BiAuK2 [Cmcm] / ML-r2SCAN and r2SCAN+rVV10 / refractive index n 2.9
ordered Ta0.5Nb1.5O5 [P1] / ML-hybrid DFT (HSE06) / refractive index n 2.2
In2ScCoO6 [R3] / ML-hybrid DFT (HSE06) / refractive index n 2.1
Nd3MnAlS7 [P63] / ML-r2SCAN and HSE06 / refractive index n 2.5
MgSiB2O6 [P-1] / ML-r2SCAN+U and HSE06 / refractive index n 1.7
In2Ag2GeS6 [Cc] / ML-hybrid DFT (HSE06) / refractive index n 2.4
FeBaCl5 [I4/mmm] / ML-hybrid DFT (HSE06) / refractive index n 1.8
LaSrPS [R3m] / ML-r2SCAN and r2SCAN+rVV10 / refractive index n 2.7